Output of a DFT surrogate for known or invented materials

With ML-HSE06 hybrid DFT, we obtain for Sr2GeO3 [P3] a predicted band gap of 3.30 eV.
With ML-DD-r2SCANH with spin-orbit coupling, we obtain for K3LaTe3 [P213] a predicted band gap of 3.26 eV.
With ML-HSE06 hybrid DFT, we obtain for Cs1 Te2 Tm1 [R-3m] (remark: 4f levels left out) a predicted band gap of 1.90 eV.
With ML-HSE06 hybrid DFT, we obtain for Cs4 Pu3 S8 Sc1 [R-3m] a predicted band gap of 2.10 eV.
With ML-HSE06 hybrid DFT, we obtain for Hf4C3S [P63/mmc] a predicted band gap of 0.00 eV.
With ML-HSE06 hybrid DFT, we obtain for Na3HfTaIr3O12 [Cc] a predicted band gap of 0.18 eV.
Calculations on Mo1 Na1 Rb1 S4 [P2_1/m] with ML-G0W0 with spin-orbit coupling yield a predicted band gap of 2.92 eV.
Calculations on Al1 Mn1 O5 Zr1 [P4mm] with ML-HSE06 hybrid DFT yield a predicted band gap of 2.40 eV.